Estimates, from a fitted model

# ML-estimated lowest direct gap [eV]; ML-estimated thermal conductivity [W/(m K)]
MgP2 (P43212) 2.39, 7.1
Ba7Rh4Cl2O15 1.70, 1.7
RhSi3P3 1.79, 13
InAgSO 1.57, 1.5
Ba0.25Sr0.75ZrN2 1.74, 3.8
SnBiI 0.75, 0.72
GaSn5Sb2H15Cl4 3.61, 1.1
Cd3Te2Br2 2.66, 0.64
Cu3Ag2Si2S8 2.11, 0.70
Sc0.07B0.93N (P63mc) 5.47, 25